Output of a DFT surrogate for known or invented materials (not first-principles results).

compound  space group  case  functional  remark  acceptor ionization energy (0/-) [eV]
Ba13Se9S3  P2_1  potassium-for-barium substitution  ML-DD-RSH-CAM  further charges may be stable  0.45
W2RaTeO9  P2_1  tungsten-on-tellurium antisite defect  ML-r2SCAN with HSE06 band edges  further charges may be stable  3.97
ordered Mg0.5Hg0.5Te  Pmc2_1  nitrogen-for-tellurium substitution  ML-DFT-HSE06  further charges may be stable  0.10
Sn2BeMgP4  I-4  carbon-for-phosphorus substitution  ML-DD-RSH-CAM  further charges may be stable  0.16
Zn2BaSi2O7  Cmcm  nitrogen-for-oxygen substitution  ML-r2SCAN with HSE06 band edges  further charges may be stable  2.56
MoBe3N4  Pmn2_1  molybdenum-on-nitrogen antisite defect  ML-r2SCAN with HSE06 band edges  further charges may be stable  3.14
TaLaON2  P2_1/c  native oxygen interstitial  ML-DFT-HSE06  further charges may be stable  1.19
CaBa2TeO6  Fm-3m  nitrogen-for-oxygen substitution  ML-DFT-HSE06  further charges may be stable  2.34
In3ScS6  R-3  S vacancy  ML-DFT-HSE06  further charges may be stable  2.18
Mg2BrCl3  R-3m  Se on Cl's site  ML-r2SCAN+rVV10 with HSE06 band edges  further charges may be stable  2.73
ordered MgSn0.5Ge0.5P2  I-4  aluminum-for-germanium substitution  ML-DFT-HSE06  further charges may be stable  0.13
MgSrB2O5  P2_1/c  arsenic-for-strontium substitution  ML-DFT-HSE06  further charges may be stable  3.68